| crystal | theory | remark | unrelaxed W_sep [J m-2] |
|---|---|---|---|
| crystalline Ta3Zr deposited on a-ZrO2, with 7 interfacial O atoms per nm² | ML-r²SCAN | a learned potential made the glass | 2.8 |